Within ML-r2SCAN meta-GGA, ScSnTi2 (P4/mmm) is found to have a Debye temp. of 374 K.
Si3Mo (Cmmm) was studied in ML-r2SCAN meta-GGA, where its Debye temp. equals 697 K.
Within ML-r2SCAN meta-GGA, Ni4TaIn3 (R-3m) is found to have a Debye temp. of 291 K.
Pt2La2Ca (P4/mbm) was studied in ML-r2SCAN meta-GGA, where its Debye temp. equals 148 K.
Within ML-r2SCAN meta-GGA, RuRa2O5 (P4/mmm) is found to have a Debye temp. of 275 K.
LaRh2Sb (Pnma) was studied in ML-r2SCAN meta-GGA, where its Debye temp. equals 241 K.
Within ML-r2SCAN meta-GGA, ZnNiMnNb (P1) is found to have a Debye temp. of 370 K.
Within ML-r2SCAN meta-GGA, OsLaTe3 (I4mm) is found to have a Debye temp. of 201 K.
Mo2PbSc2O8 (R-3m) was studied in ML-r2SCAN meta-GGA, where its Debye temp. equals 403 K.
Within ML-r2SCAN meta-GGA, NiBaPF (P4/nmm) is found to have a Debye temp. of 319 K.
Within ML-r2SCAN meta-GGA, Al3Zn6Pt2Ba (P6/mmm) is found to have a Debye temp. of 313 K.
Co2ScGe (I4/mmm) was studied in ML-r2SCAN meta-GGA, where its Debye temp. equals 473 K.